Values estimated by a neural network for real and hypothetical materials (not first-principles results)

ML-r2SCAN meta-GGA run on AuCaIO6 in P312 finished: direction-averaged phonon thermal conductivity of the isotopically pure crystal at 300 K from the Boltzmann transport equation with r2SCAN = 7.3 W m⁻¹ K⁻¹
ML-r²SCAN+D3 run on amorphous Ge0.16Si0.11Te0.73 (remark: a learned potential made the glass) finished: ΔEf = 0.06 eV per atom